In4SnS8 (space group R3m) was studied in ML-r2SCAN meta-GGA, where its m_h equals 1.8 m₀.
Within ML-r2SCAN meta-GGA, AuGaSiF6 (space group R3m) is found to have a m_h of 5 m₀.
Within ML-r²SCAN+U, Mn3GaFe2O9 (space group P-1) is found to have a m_h of 4 m₀.
Within ML-r²SCAN+rVV10, RbY6AgSe12 (space group Fmm2) is found to have a m_h of 1.1 m₀.
SnAs2O6 (space group Pmna) was studied in ML-r2SCAN meta-GGA, where its m_h equals 2.3 m₀.
PdAs2O6 (space group Pmna) was studied in ML-r2SCAN meta-GGA, where its m_h equals 6 m₀.
Cs3K2La3Y2Se10 (space group R-3m) was studied in ML-r²SCAN+rVV10, where its m_h equals 1.1 m₀.
Within ML-r²SCAN+U, Mn3Fe6O8F11 (space group P212121) is found to have a m_h of 16 m₀.